Calculated results with some random noise added

monoclinic HfO2 (P21/c), S on O's site next to interstitial Li by approximate HSE06 hybrid DFT (remark: a level of S_O–Li_i may be missing) → binding energy (positive if they attract) (S_O(+2) + Li_i(+1) → S_O–Li_i(+3)) -0.16 eV
sapphire (Al2O3), lanthanum–hydrogen complex (La_Al–H_i) by approximate HSE06 hybrid DFT → transition level above valence band (+2/+1) 0.79 eV